Properties predicted by machine learning (not first-principles results)

In0.5625Al0.4375As0.875P0.125–InP0.125As0.875 heterointerface, (001) orientation, at the in-plane lattice constant of InP; ML-HSE06+SOC (remark: this method failed a lab check); valence band offset (first layer relative to the second layer): -0.35 eV